These calculated values have been blurred a little, so none is exact

monoclinic ZrO2, N on the O sublattice in the first coordination shell of Ti occupying one Zr site; approximate HSE06; ε(-1/-2) − E_V 3.49 eV
HfZrO4 (space group Pc), Mg occupying one Hf site and Ta at a site normally held by Hf on neighbouring sites, an ordered alloy; approximate HSE06 (remark: the host may rearrange around Mg_Hf–Ta_Hf(+1); the host may rearrange around Mg_Hf(0)); binding energy (positive if they attract) (Mg_Hf(0) + Ta_Hf(+1) → Mg_Hf–Ta_Hf(+1)) 0.38 eV
4H-SiC (space group P63mc), Al on Si's site next to Sc on Si's site; approximate HSE06; energy released by the reaction Al_Si(-1) + Sc_Si(-1) → Al_Si–Sc_Si(-2) -0.7 eV
β-Ga2O3, nearest-neighbour configuration of a single Mg atom replacing Ga and one Mg atom in place of a host Ga atom; approximate HSE06; E(0/-1) − E_VBM 1.31 eV